Estimated by a model fitted to DFT

1. Fm-3m Cu(100) on I4/mcm Zr2Si(211): ML-predicted r2SCAN+rVV10 work per unit area to separate the interface into two free surfaces 3.13 J/m^2
2. hexagonal MoSe₂(0001) covered by hexagonal WC(101̄0): ML-predicted r2SCAN+rVV10 (remark: this method failed a lab check: work of separation) work per unit area to separate the interface into two free surfaces 0.49 J/m^2
3. cubic MgAu(110) covered by trigonal SiTe₂(0001): ML-predicted r2SCAN+rVV10 work per unit area to separate the interface into two free surfaces 0.98 J/m^2
4. rhombohedral InF₃(101̄4) covered by scheelite CaWO₄(001): ML-predicted r2SCAN+rVV10 work per unit area to separate the interface into two free surfaces 1.22 J/m^2
5. cubic SrPd₂(111) covered by rock-salt HoAs(100): ML-predicted r2SCAN+rVV10 work per unit area to separate the interface into two free surfaces 1.44 J/m^2
6. I4/mcm Ta2Si(211) on P-6m2 WN(0001): ML-predicted r2SCAN+rVV10 work per unit area to separate the interface into two free surfaces 5.89 J/m^2
7. monoclinic ZnSiO₃(100) covered by fcc Th(111): ML-predicted r2SCAN+rVV10 (remark: this method failed a lab check: work of separation) work per unit area to separate the interface into two free surfaces 2.43 J/m^2
8. Sc(0001) deposited on Ti-terminated Ti₅Si₃(101̄1): ML-predicted r2SCAN+rVV10 (remark: this method has passed no lab check, and failed one on pairs that react) reversible work per unit area to separate the interface into two free surfaces 3.23 J/m^2
9. tetragonal Cr₅B₃(001) covered by tetragonal FePd(101): ML-predicted r2SCAN+rVV10 work per unit area to separate the interface into two free surfaces 4.8 J/m^2
10. L12 CuAu₃(110) covered by monoclinic Pt₃Si(101̄): ML-predicted r2SCAN+rVV10 work per unit area to separate the interface into two free surfaces 2.79 J/m^2
11. cubic Si(111) covered by 1T'-MoTe₂(001): ML-predicted r2SCAN+rVV10 (remark: this method failed a lab check: work of separation) work per unit area to separate the interface into two free surfaces 0.91 J/m^2
12. cubic Ag₂O(100) covered by orthorhombic V₆Si₅(010): ML-predicted r2SCAN+rVV10 (remark: this method failed a lab check: work of separation) work per unit area to separate the interface into two free surfaces 3.87 J/m^2